# Learned estimates of DFT results for known or invented materials (not simulated directly)

## Au2Se4SnSr [I222, orthorhombic]
ML-r2SCAN+rVV10 and r2SCAN results
intensity of the strongest infrared line: 225 km/mol

## AsCl5Sr4 [C2/m, monoclinic]
ML-r2SCAN+rVV10 shifted to the HSE06 gap results
refractive index in the long-wavelength limit: 1.9

## BiO2 [C2/m, monoclinic]
ML-r2SCAN+rVV10 shifted to the HSE06 gap results
refractive index in the long-wavelength limit: 2.5

## SbSn3Te4 [I4/mmm, tetragonal]
ML-r2SCAN+rVV10 results
reflectance at 633 nm: 78 %

## InO8RbS2 [C2/m, monoclinic]
ML-r2SCAN results
lattice vibrational free energy at 50 K: 88 meV per atom

## CrNi5 [P21/c, monoclinic]
ML-r2SCAN results
transport spin polarization: 19 %

## CdF4Mg [Cmce, orthorhombic]
ML-r2SCAN+U shifted to the HSE06 gap results
limiting efficiency of a 0.5-micrometre-thick solar cell based on the direct absorption spectrum: 0 %

## CaMg4MnPd12Pt4 [P4/mmm, tetragonal]
ML-r2SCAN results
imaginary part of the interband dielectric function at 3 eV: 11

## NaO8S2Y [P21/m, monoclinic]
ML-r2SCAN shifted to the HSE06 gap results
refractive index at a wavelength of 589 nm: 1.6

## AsP3Te2 [Fm-3m, cubic]
ML-r2SCAN+rVV10 results
reflectance at 550 nm: 78 %

## AgGaS3Zn [Cm, monoclinic]
ML-r2SCAN+rVV10 and r2SCAN results
largest longitudinal piezoelectric charge coefficient: 4 pC/N

## MnGaSnO5 [Pnnm]
ML-r2SCAN+U results
saturation magnetic polarisation J_s: 0.00 T